Surrogate-model predictions

1. monoclinic HfO2 (P21/c), Al on Hf's site next to Sr on Hf's site: estimated HSE06 hybrid DFT binding energy of the complex (positive = bound) for (Al_Hf-Sr_Hf)′ from Al_Hf′ + Sr_Hf^{×} 1.77 eV
2. 4H-silicon carbide (No. 186), pair made of antisite Si on the C sublattice and Mg on the Si site: estimated HSE06 hybrid DFT binding energy of the complex (positive = bound) for (Mg_Si-Si_C)^{•••} from Mg_Si^{•} + Si_C^{•} + h⁺ 2.82 eV